These calculated values have been blurred a little, so none is exact.

For the ΔE_seg (bulk Si → interface) of B_Ge or B_Si at the Si₀.₅Ge₀.₅/Si(110) interface (1.19×10¹⁴ atoms/cm²) (remark: the alloy is an ordered stand-in), approximate r²SCAN yields -0.25 eV.
For GaAs on Ge(110) with S incorporated on Ge sites at the interface (1.46×10¹⁴ atoms/cm²) (remark: another sort of site lies lower), the approximate HSE06 ΔE_seg (bulk Ge → interface) is -0.4 eV.
For cadmium incorporated on aluminum, gallium or indium sites at the interface between In₀.₅Al₀.₅As and the In₀.₅Ga₀.₅As(001) substrate (1.44×10¹⁴ atoms/cm²), the interfacial segregation energy relative to bulk In₀.₅Ga₀.₅As expected from approximate r²SCAN is 0.1 eV.
For the interfacial segregation energy relative to bulk GaAs for S in place of As at the interface of Al0.25Ga0.75As on GaAs(001) (1.56×10¹⁴ per cm²), the approximate r²SCAN value is about 0.0 eV.
The approximate HSE06 number for the ΔE_seg (bulk Si → interface) of interstitial Na at the Si/Si₀.₇₅Ge₀.₂₅(001) interface (1.66×10¹⁴ atoms/cm²) (remark: the alloy is an ordered stand-in) is about -0.13 eV.
The short answer is that the approximate r²SCAN interfacial segregation energy relative to bulk In₀.₅Al₀.₅As for Se in place of As at the interface of In0.5Al0.5As on In0.5Ga0.5As(001) (1.44×10¹⁴ per cm²) is about -0.15 eV.
